Properties predicted by machine learning for known or invented materials

## amorphous Mg2Sc2O5 on monolayer MoTe2
ML-r2SCAN with hybrid band edges results
remark: a learned potential made the glass; this method failed a lab check
conduction-band edge of Mg2Sc2O5 above that of MoTe2: 2.64 eV

## La0.6Al0.4O0.91P0.39 deposited on 4H-SiC
ML-r2SCAN with hybrid band edges results
remark: a learned potential made the glass; this method failed a lab check
conduction-band edge of La0.6Al0.4O0.91P0.39 above that of 4H-SiC: 0.27 eV

## amorphous Mg1O0.86N0.1 on SiGe3
ML-r2SCAN with hybrid band edges results
remark: a learned potential made the glass; this method failed a lab check
conduction-band edge of Mg1O0.86N0.1 above that of SiGe3: 1.46 eV

## NbTaO5 deposited on germanium
ML-r2SCAN with hybrid band edges results
remark: a learned potential made the glass; this method failed a lab check
conduction-band edge of NbTaO5 above that of Ge: 1.19 eV